compound & space group & system & functional & remark & result \\
\hline
SnAlNdNiO$_6$ & P4$_2$/m, No. 84 & hydrogen interstitial defect (H$_{\mathrm{i}}$) & an ML model of the study of a defect (r²SCAN, against HSE06's band edges) & further charges may be stable & defect's formation energy in mid-gap, under the growth that favours it 1.06 eV \\
Hf3O3N2 & Cmcm & Nb on Hf's site & an ML model of the study of a defect (r²SCAN, against HSE06's band edges) & further charges may be stable & defect's formation energy in mid-gap, under the growth that favours it 1.43 eV \\
HgZn4S5 & R3m & interstitial H & an ML model of the study of a defect (r²SCAN, against HSE06's band edges) & further charges may be stable & defect's formation energy in mid-gap, under the growth that favours it 1.44 eV \\
Sr2GeO4 & Pna21 & interstitial H & an ML model of the study of a defect (r²SCAN, against HSE06's band edges) & further charges may be stable & defect's formation energy in mid-gap, under the growth that favours it 0.55 eV \\
Zn$_3$TeSe$_2$ & Cc, No. 9 & copper on the tellurium site (Cu$_{\mathrm{Te}}$), optimal growth conditions for forming the defect & ML-r²SCAN+rVV10 with HSE06 band edges & further charges may be stable & formation energy with Fermi level in mid gap 2.32 eV \\
Sc$_2$CaSi$_2$O$_8$ & P$\bar{1}$, No. 2 & scandium antisite on the silicon site (Sc$_{\mathrm{Si}}$), optimal growth conditions for forming the defect & ML-r²SCAN with HSE06 band edges & further charges may be stable & formation energy with Fermi level in mid gap 1.42 eV \\
Ba$_3$As$_4$ & Fdd2, No. 43 & oxygen on the arsenic site (O$_{\mathrm{As}}$), optimal growth conditions for forming the defect & ML-r²SCAN+rVV10 with HSE06 band edges & further charges may be stable & formation energy with Fermi level in mid gap 1.70 eV \\
Ba$_6$SrZrB$_6$O$_{18}$ & R$\bar{3}$, No. 148 & nickel on the boron site (Ni$_{\mathrm{B}}$), optimal growth conditions for forming the defect & ML-r²SCAN with HSE06 band edges & further charges may be stable & formation energy with Fermi level in mid gap 0.84 eV \\
MgLa$_2$O$_2$Se$_2$ & P$\bar{4}$m2, No. 115 & sulfur on the selenium site (S$_{\mathrm{Se}}$) & an ML model of the study of a defect (r²SCAN, against HSE06's band edges) & further charges may be stable & defect's formation energy in mid-gap, under the growth that favours it 0.12 eV \\
BaBeHF3 & Pnma & interstitial H, in the growth that favours it most & ML-r²SCAN with HSE06 band edges & further charges may be stable & formation energy with Fermi level in mid gap 1.79 eV \\
Mo$_4$ThRb$_4$O$_{16}$ & C2/c, No. 15 & lithium interstitial defect (Li$_{\mathrm{i}}$), optimal growth conditions for forming the defect & ML-r²SCAN with HSE06 band edges & further charges may be stable & formation energy with Fermi level in mid gap -0.42 eV \\
GaS (gallium(II) sulfide) & R$\bar{3}$m, No. 166 & chlorine on the sulfur site (Cl$_{\mathrm{S}}$), optimal growth conditions for forming the defect & ML-r²SCAN+rVV10 with HSE06 band edges & further charges may be stable & formation energy with Fermi level in mid gap 1.15 eV \\